Values estimated by a neural network for known or invented materials.

Sr0.5Pb0.5TiO3/CaTiO3 heterojunction, pseudomorphic on NaTa0.25Sb0.75O3(001) by an ML model of a dielectric-dependent hybrid + spin-orbit coupling (remark: this method failed a lab check) => hole barrier from the first layer into the second 1.3 eV
ZrClF in #157 by ML-DFT-r2SCAN => estimated band gap 1.2 eV
Fe2TiSi in Cmcm, (111) surface by ML-DFT-r2SCAN => work function 4.3 eV
Ca2Y7O11 (001) in #12, from the bulk band edges by ML-DFT-r2SCAN => ionization energy 3.2 eV
Ca3CoO4 in #47, substitutional Ni on the O site (Ni_O), Δμ at the growth limit of lowest defect ΔH_f by ML-r2SCAN with HSE06 band edges (remark: further charges may be stable) => formation energy with Fermi level in mid gap 4.1 eV
amorphous hafnium zinc oxynitride (Zn/(Hf+Zn) = 0.04, N/(N+O) = 0.41) by ML-r2SCAN+rVV10 (remark: a learned potential made the glass) => density 10.0 g/cm³
Ti3Mo2Si3C in #191 by ML-DFT-r2SCAN => formation energy -0.7 eV per atom
amorphous silicon titanium oxynitride (Ti/(Si+Ti) = 0.06, N/(N+O) = 0.15) by ML-r2SCAN+rVV10 (remark: a learned potential made the glass) => Young's modulus 88 GPa